1. η-carbide Mo$_{3}$Ni$_{3}$C: ML-r2SCAN highest lattice vibrational frequency 626 cm-1
2. Cu(SH3)2I (C2/c): ML-r2SCAN+rVV10 highest lattice vibrational frequency 2931 cm-1
3. rubidium hexachlorohafnate (Rb$_{2}$HfCl$_{6}$) (Fmm2, #42): ML-r2SCAN+rVV10 highest lattice vibrational frequency 340 cm-1
4. La$_{4}$Lu$_{6}$Ge$_{10}$O$_{35}$ (I4/m, #87): ML-r2SCAN highest lattice vibrational frequency 850 cm-1
5. Zr$_{4}$AlLiO$_{10}$ (P2/c, No. 13): ML-r2SCAN highest lattice vibrational frequency 845 cm-1
6. SmEr3S6 (P21/m): ML-r2SCAN highest lattice vibrational frequency 352 cm-1
7. ZrPa$_{2}$V$_{4}$O$_{15}$F$_{4}$ (P2/c, #13): ML-r2SCAN highest lattice vibrational frequency 1035 cm-1
8. YAlIn2 (P3): ML-r2SCAN highest lattice vibrational frequency 259 cm-1
9. Ba3Ca3FeO8 (P-6m2): ML-r2SCAN+U highest lattice vibrational frequency 633 cm-1
10. LaTeF (R$\bar{3}$m, #166): ML-r2SCAN highest lattice vibrational frequency 334 cm-1
11. CsNa2SiGeSe4 (P2): ML-r2SCAN highest lattice vibrational frequency 461 cm-1
12. cubic Mn$_{3}$B$_{7}$O$_{13}$Br: ML-r2SCAN+U highest lattice vibrational frequency 1300 cm-1
13. HfMg$_{7}$Bi$_{2}$WO$_{14}$ (P$\bar{1}$, #2): ML-r2SCAN highest lattice vibrational frequency 747 cm-1
14. InFeTeO$_{6}$ (P$\bar{3}$1c, #163): ML-r2SCAN highest lattice vibrational frequency 724 cm-1
15. Nb6Co16Si7 (P-3m1): ML-r2SCAN highest lattice vibrational frequency 464 cm-1
16. NaGa5S8 (Cmc21): ML-r2SCAN+rVV10 highest lattice vibrational frequency 438 cm-1